These calculated values have been blurred a little, so none is exact

| Formula | Symmetry | System | Method | Result |
|---|---|---|---|---|
| IGZO | P2/m | Si_Ga–H_i pair, modeled as an ordered alloy | approximate hybrid DFT (HSE06) | pair binding energy (neutral pair from neutral constituents, energy cost of separating the pair) 0.04 eV |
| m-hafnium oxide | - | Sn_Hf–v_O pair | approximate hybrid DFT (HSE06) | pair binding energy (Sn_Hf (q = 0) + v_O (q = 0) → (Sn_Hf–v_O) (q = 0), energy cost of separating the pair) 2.28 eV |
| alpha-quartz silica | - | Al_Si–Hf_Si pair | approximate hybrid DFT (HSE06) | pair binding energy (neutral pair from neutral constituents, energy cost of separating the pair) -0.38 eV |
| w-aluminum nitride | - | H_i–H_i pair | approximate hybrid DFT (HSE06) | pair binding energy (H_i (q = +1) + H_i (q = +1) → (H_i–H_i) (q = +2), energy cost of separating the pair) -0.4 eV |